Compound & Symmetry & System & Theory & Remark & Result \\
\hline
ScNiSi/Si(001), with interfacial Mo & - & - & ML-r²SCAN with HSE06 band edges & this method failed a lab check & electron barrier 0.3 eV \\
AuPtRh$_{2}$Sc$_{4}$ & R-3m & - & ML-DFT (r2SCAN) & - & plasma frequency 5.5 eV \\
junction between GaAsSb (Sb fraction 0.5) and InAlAs (In fraction 0.125) grown on GaAs(001) & - & - & ML-HSE06 + SOC & this method failed a lab check & hole barrier from the first layer into the second 1.1 eV \\
Tc$_{2}$MgLi$_{2}$O$_{6}$ & P2$_{1}$ & (10-1) facet & ML-RPBE & - & adsorption energy of OH by RPBE -0.5 eV \\
Pr2Au4ScSi3 & P-4m2 & - & ML-DFT (r2SCAN) & - & bulk modulus 112 GPa \\
film of Sb(0001) on YAlO$_{3}$(010) & - & - & ML-r²SCAN+rVV10 with HSE06 band edges & - & electron barrier 3.7 eV \\
In0.5625Al0.1875Ga0.25As/GaAs on GaAs(001) & - & - & ML-HSE06 + SOC & this method failed a lab check & hole barrier from the first layer into the second 0.1 eV \\
film of Cu(111) on Y-terminated YB$_{2}$(0001) & - & - & ML-r²SCAN+rVV10 & this method failed a lab check & work of separation 3.2 J/m² \\